Machine-learning estimates, not calculations

Task: estimate the ML-HSE06 hybrid DFT result for phosphorus replacing hafnium neighboring tungsten replacing hafnium in monoclinic HfO2 (remark: shallow levels aren't counted).
Answer: double acceptor level (−1/−2) above Ev 4.93 eV